Calculated results with some random noise added

{"formula": "HfZrO4", "sg": "Pc", "case": "interstitial Ga [+3], ordered ferroelectric", "xc": "approximate HSE06", "hopping barrier for long-range diffusion (along [1 0 0]) [eV]": 1.93}
{"formula": "BAs", "case": "diffusing La interstitials with charge +3, zinc-blende", "xc": "approximate r2SCAN", "remark": "r2SCAN's barrier changed by -0.31 eV from the smaller supercell to the larger, so it may not be converged in the cell's size; The final single points moved r2SCAN's barrier by +0.19 eV, so it depends on the k-points, or on which electronic state a run finds", "migration barrier (in all three dimensions) [eV]": 2}
{"formula": "CdTe", "sg": "F-43m", "case": "Ru migration by the interstitial mechanism, zinc-blende, charge 0, unpaired electrons: 2", "xc": "approximate r2SCAN", "remark": "The search reached its limit of time before it had tried every likely hop, so a lower path is likelier than usual", "migration barrier (in all three dimensions) [eV]": 0.32}
{"formula": "θ-Al2O3", "case": "interstitial Cu atoms [+1]", "xc": "approximate HSE06", "migration barrier (along [0 1 0]) [eV]": 0.31}
{"formula": "GaN", "sg": "P63mc", "case": "migration of interstitial Ag, wurtzite, charge +1", "xc": "approximate r2SCAN", "rate-limiting migration barrier (within the (0 0 1) plane) [eV]": 0.01}
{"formula": "ZrSiO4", "sg": "I41/amd", "case": "interstitial Co diffusion, zircon-type, charge +1, unpaired electrons: 2", "xc": "approximate HSE06", "remark": "By the program's test, r2SCAN's top is a crossing of two electronic states, and not a smooth saddle", "rate-limiting migration barrier (along [0 0 1]) [eV]": 0.37}
{"formula": "Co", "sg": "P6₃/mmc, hexagonal", "case": "vacancy-mediated vanadium diffusion on the Co sublattice, hcp", "xc": "approximate DFT (r2SCAN)", "3D migration barrier [eV]": 1.1}
{"formula": "Sc2O3", "sg": "Ia-3", "case": "In interstitial, q = +1, bixbyite", "xc": "approximate r2SCAN", "energy barrier for diffusion (excluding formation) (in all three dimensions) [eV]": 1.94}
{"formula": "In2O3", "sg": "Ia-3", "case": "mobile interstitial Ga carrying total charge +3, bixbyite", "xc": "approximate r2SCAN", "rate-limiting migration barrier (in all three dimensions) [eV]": 1.2}
{"formula": "SiC", "sg": "F-43m", "case": "phosphorus migration by the interstitial mechanism, 3C, charge +1, unpaired electrons: 2", "xc": "approximate r2SCAN", "remark": "If the spin changes on the way, to 0 unpaired electrons, the barrier in HSE06 could be as low as 2.20 eV", "energy barrier for diffusion (excluding formation) (in all three dimensions) [eV]": 2.24}
{"formula": "TiSi2", "case": "vacancy-assisted Mn on Ti sites (with V_Ti), C54", "xc": "approximate r2SCAN", "migration barrier (along [0 1 1]) [eV]": 4.38}
{"formula": "La2O3", "sg": "P-3m1", "case": "+2 state of interstitial Ni, hexagonal, unpaired electrons: 2", "xc": "approximate HSE06", "remark": "The lowest form's or the saddle's largest moves, in the smaller cell and then in HSE06, add up to over 0.8 Å, so HSE06's value is less sure", "long-range migration barrier (within the (0 0 1) plane) [eV]": 0.69}
{"formula": "cubic BN", "case": "La_B–V_B pair carrying total charge -3", "xc": "approximate HSE06", "activation energy for migration (in all three dimensions) [eV]": 5.26}
{"formula": "ZrO2", "sg": "P21/c", "case": "Sc migration by the vacancy mechanism, monoclinic, on Zr's site, paired with a vacancy of Zr, charge -5", "xc": "approximate r2SCAN", "remark": "The guest and the vacancy have formal charges of one sign, so they may repel, and be kept together only by the definition", "diffusion barrier (along [0 0 1]) [eV]": 2.26}
{"formula": "TiO2", "sg": "I41/amd", "case": "Sn_i^+4, anatase", "xc": "approximate r2SCAN", "remark": "In r2SCAN a form with the displaced host atom further from the guest, or the host further rearranged, lies up to 0.2 eV below the lowest compact form", "activation energy for migration (in all three dimensions) [eV]": 1.44}
{"formula": "Y2O3", "case": "substitutional Ga on the Y sublattice diffusing with a Y vacancy in charge state -3, bixbyite", "xc": "approximate r2SCAN", "migration barrier (in all three dimensions) [eV]": 1.88}
{"formula": "MgO", "case": "Na on the Mg site paired with a Mg vacancy, q = -3, rock-salt", "xc": "approximate HSE06", "remark": "The guest and the vacancy have formal charges of one sign, so they may repel, and be kept together only by the definition", "migration barrier (in all three dimensions) [eV]": 1.92}
{"formula": "SiGe", "sg": "F-43m", "case": "interstitial Hf diffusion, ordered zinc-blende, charge 0, unpaired electrons: 2", "xc": "approximate r2SCAN", "remark": "If the spin changes on the way, to 0 unpaired electrons, the barrier in HSE06 could be as low as 1.75 eV", "kinetic barrier to long-range diffusion (in all three dimensions) [eV]": 1.88}
{"formula": "GaAs", "sg": "F-43m", "case": "Br(i) in the -1 charge state, zinc-blende", "xc": "approximate r2SCAN", "kinetic barrier to long-range diffusion (in all three dimensions) [eV]": 1}
{"formula": "BeO", "case": "mobile interstitial Ti [+2], wurtzite, unpaired electrons: 2", "xc": "approximate r2SCAN", "migration energy (within the (0 0 1) plane) [eV]": 0.93}
{"formula": "MoS2", "case": "Zr interstitial carrying total charge 0, bulk 2H", "xc": "approximate r2SCAN", "remark": "In r2SCAN a form with the displaced host atom further from the guest, or the host further rearranged, lies up to 0.3 eV below the lowest compact form", "diffusion barrier (within the (0 0 1) plane) [eV]": 1.1}
{"formula": "HfO2", "case": "Cu interstitial in charge state +1, polar orthorhombic", "xc": "approximate r2SCAN", "migration enthalpy (along [0 0 1]) [eV]": 1.24}
{"formula": "β-Ga2O3", "case": "Cu interstitial, q = +1", "xc": "approximate r2SCAN", "migration enthalpy (along [0 1 0]) [eV]": 0.43}
{"formula": "TaN", "case": "Pt_Ta-V_Ta pair, WC-type", "xc": "approximate r2SCAN", "migration enthalpy (within the (0 0 1) plane) [eV]": 3.38}